Surrogate-model predictions

Calculations on the Zn(Mg)–Sn(Mg) pair in MgO with surrogate HSE (remark: shallow levels aren't counted) yield a transition level above valence band (0/-1) of 6.18 eV.
Calculations on the Ti(B)–C(N) pair in h-BN (space group #194) with ML-HSE (remark: shallow levels aren't counted) yield a transition level above valence band (0/-1) of 4.53 eV.
Calculations on the S(O)–P(Hf) pair in monoclinic HfO2 with ML-estimated HSE (remark: shallow levels aren't counted) yield a transition level above valence band (+5/+3) of 1.58 eV.
Calculations on the N(O)–Li(Ce) pair in fluorite CeO2 with estimated HSE (remark: shallow levels aren't counted) yield a transition level above valence band (+2/+1) of 1.93 eV.
Calculations on the Na(i)–V(Si) pair in 4H-SiC with ML-HSE (remark: shallow levels aren't counted) yield a transition level above valence band (-2/-3) of 2.48 eV.
Calculations on the Mg(Si)–Be(Si) pair in alpha-quartz SiO2 with ML-HSE (remark: shallow levels aren't counted) yield a transition level above valence band (-1/-2) of 3.75 eV.
Calculations on the Li(Al)–Ga(Al) pair in AlAs with ML-HSE (remark: shallow levels aren't counted) yield a transition level above valence band (-1/-2) of 0.76 eV.
With ML-estimated HSE, we obtain for the Sn(Si)–Mn(Si) pair in β-Si3N4 (space group #176) (remark: shallow levels aren't counted) a transition level above valence band (-1/-2) of 3.36 eV.
With ML-estimated HSE, we obtain for the Mn(i)–V(As) pair in GaAs (remark: shallow levels aren't counted) a transition level above valence band (+1/0) of 0.58 eV.
Calculations on Ni on Y's site next to interstitial Li in cubic Y2O3 (space group Ia-3) with ML-estimated HSE (remark: shallow levels aren't counted) yield a transition level above valence band (+1/0) of 1.23 eV.
Calculations on the In(Si)–Ag(Si) pair in Si with estimated HSE (remark: shallow levels aren't counted) yield a transition level above valence band (0/-1) of 0.67 eV.
With surrogate HSE, we obtain for vanadium at an interstitial site neighboring a substitutional phosphorus impurity at the sulfur site in 2H-MoS2 (remark: shallow levels aren't counted) a transition level above valence band (+1/0) of 1.18 eV.
Calculations on the Fe(i)–Ga(Zr) pair in m-ZrO2 with ML-HSE (remark: shallow levels aren't counted) yield a transition level above valence band (-1/-2) of 5.06 eV.
Calculations on S on O's site next to Sb on Ti's site in tetragonal SrTiO3 (space group I4/mcm) with surrogate HSE (remark: shallow levels aren't counted) yield a transition level above valence band (+1/0) of 3.34 eV.
With ML-estimated HSE, we obtain for the S(Ge)–P(Ge) pair in Ge (remark: shallow levels aren't counted) a transition level above valence band (+1/-1) of 0.74 eV.
Calculations on B on Ga's site next to N on O's site in β-Ga2O3 (space group C2/m) with surrogate HSE (remark: shallow levels aren't counted) yield a transition level above valence band (+4/+3) of 0.93 eV.